Throughout this document, values are a machine-learned model's estimates of what the named functional would produce, not calculations or measurements. Some random noise has been added.

Our ML-hybrid DFT (HSE06) estimate of the binding energy (positive if they attract) (between neutral defects) for Au on Si's site next to interstitial S in zinc-blende SiGe (F-43m, an ordered alloy) is 0.93 eV.
Going by ML-r²SCAN+rVV10, the relaxed work of adhesion for palladium(111) on titanium nitride (110) with 7.9 Cl atoms per square nanometre where the two meet (remark: this method has passed no lab check, and failed one on pairs that react) should be 0.77 J/m².
Modelling the ruthenium(0001)/tantalum monoboride (111) boundary decorated with 6.6 atoms of Cl per square nanometre (remark: not checked against measurements) with ML-DFT (r2SCAN), one finds that the interfacial work of separation is 0.41 J/m².
Within ML-r²SCAN+rVV10, the film-substrate work of separation (including relaxation, with the impurity remaining on the surface where it is more stable) for thallium(0001) in contact with molybdenum disilicide (101) across an interface containing 1.44 ML of Cl (remark: this method has passed no lab check, and failed one on pairs that react) comes to about 0.98 J/m².
In this work, the binding energy for neutral pair from neutral constituents (positive means attraction) for a pair made of a substitutional Cl impurity at the O site and a substitutional F impurity at the O site (Cl$_{\mathrm{O}}$–F$_{\mathrm{O}}$) in cubic Sc$_{2}$O$_{3}$ (Ia$\bar{3}$, No. 206) at the ML-hybrid DFT (HSE06) level is 0.09 eV.
For reference, the ML-hybrid DFT (HSE06) interstitial trapping energy for the Ru interstitial added to the vacancy-dopant cluster P4V in diamond-cubic Ge (Fd-3m) (remark: all defects neutral) is 3.8 eV.
Note that the ML-DFT (r2SCAN) interfacial work of separation for tin(100)/W-terminated ditungsten boride (001) with H at an areal density of 13.5 nm^-2 between film and substrate (remark: not checked against measurements) is about 0.81 J/m².
